Learned estimates of DFT results for materials that may not exist:

Formula; Method; Remark; Electron injection barrier [eV]
single-layer WS₂/Ru (10-10) interface; ML-r2SCAN+rVV10 with HSE06 band edges; this method failed a lab check; 0.87
monolayer PbI2 on Au(110); ML-r2SCAN+rVV10 with HSE06 band edges; this method failed a lab check; 0.14